Machine-learning estimates, not calculations

With ML-predicted r2SCAN+rVV10, we obtain for Pnma Ru2Si(010) on P4/mbm Mo3B2(110) a work of separation of 5.48 J/m².
With ML-predicted r2SCAN+rVV10, we obtain for a D03 LaMg3 (100)/kesterite Cu2ZnSnS4 (100) stack (remark: this method failed a lab check: work of separation) a work of separation of 2.59 J/m².
Calculations on Pnma SrNbO3(100) on Pm-3m ScAl3(110) with ML-predicted r2SCAN+rVV10 yield a work of separation of 2.08 J/m².
With ML-predicted r2SCAN+rVV10, we obtain for a hexagonal NdGa2 (0001)/cubic MgS (100) stack (remark: this method failed a lab check: work of separation) a work of separation of 1.1 J/m².
With ML-predicted r2SCAN+rVV10, we obtain for a rhombohedral Pd20Te7 (11-20)/hexagonal Pm (0001) stack a work of separation of 3.18 J/m².
Calculations on Pm-3m HoRh(111) on Pm-3m YbIn(110) with ML-predicted r2SCAN+rVV10 yield a work of separation of 2.58 J/m².
Calculations on a tetragonal Y2BiO2 (001)/tetragonal Ba2ZrO4 (001) stack with ML-predicted r2SCAN+rVV10 (remark: this method failed a lab check: work of separation) yield a work of separation of 0.49 J/m².
With ML-predicted r2SCAN+rVV10, we obtain for a tetragonal TaMoN (001)/rhombohedral Ge4As2Te7 (0001) stack (remark: this method failed a lab check: work of separation) a work of separation of 0.86 J/m².
Calculations on an orthorhombic TiSi (001)/hexagonal MoC (10-11) stack with ML-predicted r2SCAN+rVV10 yield a work of separation of 3.67 J/m².
With ML-predicted r2SCAN+rVV10, we obtain for a cubic Cu3Au (100)/anti-ThCr2Si2-type Gd2BiO2 (103) stack a work of separation of 1.71 J/m².
With ML-predicted r2SCAN+rVV10, we obtain for P42/mnm CrO2(100) on P63/mmc SrCuAs(10-10) (remark: this method failed a lab check: work of separation) a work of separation of 1.53 J/m².
Calculations on an orthorhombic Gd3NbO7 (010)/orthorhombic Ge2ON2 (110) stack with ML-predicted r2SCAN+rVV10 yield a work of separation of 1.6 J/m².
Calculations on a hexagonal WN (10-10)/rhombohedral RbLaS2 (0001) stack with ML-predicted r2SCAN+rVV10 (remark: this method failed a lab check: work of separation) yield a work of separation of 0.28 J/m².
Calculations on a fcc Ni (100)/cubic PbSe (100) stack with ML-predicted r2SCAN+rVV10 (remark: this method failed a lab check: work of separation) yield a work of separation of 1.97 J/m².
Calculations on Fd-3m LiGa(111) on Pnma TlAgTe(001) with ML-predicted r2SCAN+rVV10 (remark: this method failed a lab check: work of separation) yield a work of separation of 0.89 J/m².
Calculations on a tetragonal NbAs (001)/rhombohedral NaTmS2 (10-14) stack with ML-predicted r2SCAN+rVV10 (remark: this method failed a lab check: work of separation) yield a work of separation of 1.44 J/m².
With ML-predicted r2SCAN+rVV10, we obtain for a cubic AlAs (111)A/orthorhombic RuAs2 (010) stack a work of separation of 1.13 J/m².
Calculations on C2/c Cu6Sn5(001) on Fd-3m SrPd2(100) with ML-predicted r2SCAN+rVV10 yield a work of separation of 2.3 J/m².
Calculations on Pm-3m CoAl(100) on P63/mmc YCuO2(10-10) with ML-predicted r2SCAN+rVV10 (remark: this method failed a lab check: work of separation) yield a work of separation of 2.31 J/m².
Calculations on a tetragonal Hf2Ge (112)/cubic SiC2N4 (111) stack with ML-predicted r2SCAN+rVV10 (remark: this method failed a lab check: work of separation) yield a work of separation of 1.83 J/m².
Calculations on an orthorhombic Rb2S3 (010)/orthorhombic La3TaO7 (100) stack with ML-predicted r2SCAN+rVV10 yield a work of separation of 1.12 J/m².
With ML-predicted r2SCAN+rVV10, we obtain for a bcc Ta (100)/orthorhombic Ca2Si (001) stack (remark: this method failed a lab check: work of separation) a work of separation of 1.9 J/m².
Calculations on the Ni (001)/Mo2N (100) interface with ML-predicted r2SCAN+rVV10 (remark: this method has passed no lab check, and failed one on pairs that react) yield a work of separation of 3.86 J/m².
Calculations on I41/amd Mo2N(100) on Pm-3m HoTl(110) with ML-predicted r2SCAN+rVV10 yield a work of separation of 2.66 J/m².
With ML-predicted r2SCAN+rVV10, we obtain for Fm-3m Na2Se(111) on P3221 SiO2(10-10) a work of separation of 1.23 J/m².
Calculations on a NiAs-type RhTe (10-11)/orthorhombic RuSb2 (010) stack with ML-predicted r2SCAN+rVV10 (remark: this method failed a lab check: work of separation) yield a work of separation of 1.58 J/m².
With ML-predicted r2SCAN+rVV10, we obtain for a cubic NdSe (100)/tetragonal ZrS (001) stack a work of separation of 0.91 J/m².
With ML-predicted r2SCAN+rVV10, we obtain for the Y (0001)/Mo2C (101) interface (remark: this method has passed no lab check, and failed one on pairs that react) a work of separation of 3.68 J/m².
Calculations on an α-Ti2Se (010)/CaFe2O4-type SrY2O4 (100) stack with ML-predicted r2SCAN+rVV10 (remark: this method failed a lab check: work of separation) yield a work of separation of 1.67 J/m².
Calculations on a fcc Ag (110)/hexagonal NbB2 (0001) stack with ML-predicted r2SCAN+rVV10 yield a work of separation of 3.02 J/m².
With ML-predicted r2SCAN+rVV10, we obtain for a tetragonal HfH2 (101)/tetragonal Ta5Si3 (110) stack a work of separation of 3.13 J/m².
With ML-predicted r2SCAN+rVV10, we obtain for a hexagonal Y5Ge3 (0001)/hexagonal NbN (10-10) stack a work of separation of 2.29 J/m².